## cubic NiGa2 (Fm-3m, #225)
ML-r2SCAN results
imaginary part of the dielectric constant due to interband transitions at 1.5 eV: 6.6

## orthorhombic Zn5AuGa2 (Pbam, #55)
ML-r2SCAN results
imaginary part of the dielectric constant due to interband transitions at 1.5 eV: 23.6

## monoclinic La5Tl2 (C2/c, #15)
ML-r2SCAN results
imaginary part of the dielectric constant due to interband transitions at 1.5 eV: 30.5

## hexagonal MnCo3Ge2 (P6_3/mmc, #194)
ML-r2SCAN results
imaginary part of the dielectric constant due to interband transitions at 1.5 eV: 24.4